Surrogate-model predictions for possibly hypothetical materials (not simulated directly).

| Compound | Functional | Remark | Result |
|---|---|---|---|
| PbHfO3–Sr0.5Ca0.5Zr0.75Ti0.25O3 heterointerface, (001) orientation, at the in-plane lattice constant of NdScO3 | an ML model of a dielectric-dependent hybrid with spin–orbit coupling | this method failed a lab check | CBM of Sr0.5Ca0.5Zr0.75Ti0.25O3 relative to PbHfO3 0.32 eV |
| β-In0.5Ga1.5O3–β-Al1.5In0.5O3 heterointerface, (001) orientation, at the in-plane lattice constant of β-Ga2O3 | an ML model of a dielectric-dependent hybrid with spin–orbit coupling | this method failed a lab check | CBM of β-Al1.5In0.5O3 relative to β-In0.5Ga1.5O3 1.13 eV |
| SrGeO3/Ba0.5Sr0.5TiO3 on LaAl0.75Sc0.25O3(001) | an ML model of a dielectric-dependent hybrid with spin–orbit coupling | this method failed a lab check | CBM of Ba0.5Sr0.5TiO3 relative to SrGeO3 1.12 eV |
| β-Al0.75Ga1.25O3/β-AlIn0.5Ga0.5O3 on β-AlIn0.5Ga0.5O3(010) | an ML model of a dielectric-dependent hybrid with spin–orbit coupling | this method failed a lab check | CBM of β-AlIn0.5Ga0.5O3 relative to β-Al0.75Ga1.25O3 -0.64 eV |
| BaTi0.5Ge0.5O3–NaTaO3 heterointerface, (001) orientation, at the in-plane lattice constant of K0.5Na0.5Ta0.25Nb0.75O3 | an ML model of a dielectric-dependent hybrid with spin–orbit coupling | this method failed a lab check | CBM of NaTaO3 relative to BaTi0.5Ge0.5O3 -0.43 eV |
| SrSn0.25Ti0.75O3–La0.5Bi0.5InO3 heterointerface, (001) orientation, at the in-plane lattice constant of SrTiO3 | an ML model of a dielectric-dependent hybrid with spin–orbit coupling | this method failed a lab check | CBM of La0.5Bi0.5InO3 relative to SrSn0.25Ti0.75O3 1.05 eV |
| LaScO3–BaSnO3 heterointerface, (001) orientation, at the in-plane lattice constant of NaTa0.25Sb0.75O3 | an ML model of a dielectric-dependent hybrid with spin–orbit coupling | this method failed a lab check | CBM of BaSnO3 relative to LaScO3 -3.18 eV |
| β-Al0.25In0.25Ga1.5O3–β-In0.25Ga1.75O3 heterointerface, (010) orientation, at the in-plane lattice constant of β-Al0.25In0.25Ga1.5O3 | an ML model of a dielectric-dependent hybrid with spin–orbit coupling | this method failed a lab check | CBM of β-In0.25Ga1.75O3 relative to β-Al0.25In0.25Ga1.5O3 -0.21 eV |
| β-Al1.5Ga0.5O3–β-AlGaO3 heterointerface, (−201) orientation, at the in-plane lattice constant of β-AlIn0.25Ga0.75O3 | an ML model of a dielectric-dependent hybrid with spin–orbit coupling | this method failed a lab check | CBM of β-AlGaO3 relative to β-Al1.5Ga0.5O3 -0.37 eV |
| β-Ga2O3/β-Al0.5In0.5GaO3 on β-Al1.5In0.5O3(001) | an ML model of a dielectric-dependent hybrid with spin–orbit coupling | this method failed a lab check | CBM of β-Al0.5In0.5GaO3 relative to β-Ga2O3 -0.02 eV |
| NaTa0.5Nb0.5O3/Ca0.5Pb0.5SnO3 on NdScO3(001) | an ML model of a dielectric-dependent hybrid with spin–orbit coupling | this method failed a lab check | CBM of Ca0.5Pb0.5SnO3 relative to NaTa0.5Nb0.5O3 0.49 eV |
| PbZrO3–CaSnO3 heterointerface, (001) orientation, at the in-plane lattice constant of KTaO3 | an ML model of a dielectric-dependent hybrid with spin–orbit coupling | this method failed a lab check | CBM of CaSnO3 relative to PbZrO3 0.15 eV |
| β-Al1.25In0.5Ga0.25O3–β-Al1.5In0.25Ga0.25O3 heterointerface, (001) orientation, at the in-plane lattice constant of β-Al1.5In0.5O3 | an ML model of a dielectric-dependent hybrid with spin–orbit coupling | this method failed a lab check | CBM of β-Al1.5In0.25Ga0.25O3 relative to β-Al1.25In0.5Ga0.25O3 0.44 eV |
| LaAl0.25Y0.75O3–BaZr0.75Hf0.25O3 heterointerface, (001) orientation, at the in-plane lattice constant of BaHf0.25Sn0.75O3 | an ML model of a dielectric-dependent hybrid with spin–orbit coupling | this method failed a lab check | CBM of BaZr0.75Hf0.25O3 relative to LaAl0.25Y0.75O3 -1.72 eV |
| β-Al0.75Ga1.25O3/β-Al1.25In0.25Ga0.5O3 on β-AlGaO3(010) | an ML model of a dielectric-dependent hybrid with spin–orbit coupling | this method failed a lab check | CBM of β-Al1.25In0.25Ga0.5O3 relative to β-Al0.75Ga1.25O3 -0.09 eV |
| LaLuO3–SrSnO3 heterointerface, (001) orientation, at the in-plane lattice constant of Sr0.5Pb0.5HfO3 | an ML model of a dielectric-dependent hybrid with spin–orbit coupling | this method failed a lab check | CBM of SrSnO3 relative to LaLuO3 -3.54 eV |
| β-Al1.5Ga0.5O3–β-Ga2O3 heterointerface, (−201) orientation, at the in-plane lattice constant of β-In0.5Ga1.5O3 | an ML model of a dielectric-dependent hybrid with spin–orbit coupling | this method failed a lab check | CBM of β-Ga2O3 relative to β-Al1.5Ga0.5O3 -1.16 eV |
| β-Al0.25Ga1.75O3–β-In0.5Ga1.5O3 heterointerface, (001) orientation, at the in-plane lattice constant of β-Al0.75In0.5Ga0.75O3 | an ML model of a dielectric-dependent hybrid with spin–orbit coupling | this method failed a lab check | CBM of β-In0.5Ga1.5O3 relative to β-Al0.25Ga1.75O3 -0.41 eV |
| β-Al1.25Ga0.75O3–β-Al0.75Ga1.25O3 heterointerface, (−201) orientation, at the in-plane lattice constant of β-Al0.5Ga1.5O3 | an ML model of a dielectric-dependent hybrid with spin–orbit coupling | this method failed a lab check | CBM of β-Al0.75Ga1.25O3 relative to β-Al1.25Ga0.75O3 -0.47 eV |
| β-Al0.75In0.25GaO3–β-Al1.25Ga0.75O3 heterointerface, (−201) orientation, at the in-plane lattice constant of β-Al1.5Ga0.5O3 | an ML model of a dielectric-dependent hybrid with spin–orbit coupling | this method failed a lab check | CBM of β-Al1.25Ga0.75O3 relative to β-Al0.75In0.25GaO3 0.66 eV |
| Ca0.5Pb0.5SnO3–KTa0.25Sb0.75O3 heterointerface, (001) orientation, at the in-plane lattice constant of SrZr0.5Ti0.5O3 | an ML model of a dielectric-dependent hybrid with spin–orbit coupling | this method failed a lab check | CBM of KTa0.25Sb0.75O3 relative to Ca0.5Pb0.5SnO3 -1.60 eV |
| PbHf0.5Ge0.5O3–La0.5Y0.5Al0.25Sc0.75O3 heterointerface, (001) orientation, at the in-plane lattice constant of CaTiO3 | an ML model of a dielectric-dependent hybrid with spin–orbit coupling | this method failed a lab check | CBM of La0.5Y0.5Al0.25Sc0.75O3 relative to PbHf0.5Ge0.5O3 2.60 eV |
| SrSn0.75Ge0.25O3–Sr0.5Pb0.5Hf0.25Ti0.75O3 heterointerface, (001) orientation, at the in-plane lattice constant of SrTiO3 | an ML model of a dielectric-dependent hybrid with spin–orbit coupling | this method failed a lab check | CBM of Sr0.5Pb0.5Hf0.25Ti0.75O3 relative to SrSn0.75Ge0.25O3 0.02 eV |
| β-Al0.5In0.5GaO3–β-Al1.5In0.5O3 heterointerface, (010) orientation, at the in-plane lattice constant of β-Al1.5In0.25Ga0.25O3 | an ML model of a dielectric-dependent hybrid with spin–orbit coupling | this method failed a lab check | CBM of β-Al1.5In0.5O3 relative to β-Al0.5In0.5GaO3 0.97 eV |